Machine-learning estimates for materials that may not exist:

- Ca2 N1 Sb1 Y1 (space group P4/mmm): ML-r2SCAN formation energy -1.2 eV/atom
- LiMgIrH$_{6}$ (space group P$\bar{4}$3m): ML-r2SCAN formation energy -0.5 eV/atom
- carbon (C) (space group P6$_{3}$/mmc), Zn at infinite dilution: ML-r2SCAN+rVV10 heat of solution from its element 7.0 eV
- LiCaB$_{10}$(021) (space group Cmmm): ML-r2SCAN surface energy 2.1 J/m2
- AgAuCl$_{2}$ (space group C2/m): ML-r2SCAN+rVV10 mean electron effective mass 0.5 m_e
- Cu$_{2}$OBr (space group I$\bar{4}$2d): ML-r2SCAN bulk modulus 74 GPa
- Zn$_{3}$Cd$_{2}$HgTe$_{2}$S$_{4}$ (space group P3m1): ML-r2SCAN mean lattice thermal conductivity with one isotope of each element at 300 K by the Boltzmann equation in r2SCAN 2.6 W/(m K)
- Co$_{2}$Sn(100) (space group Pnma): ML-RPBE work function 4.2 eV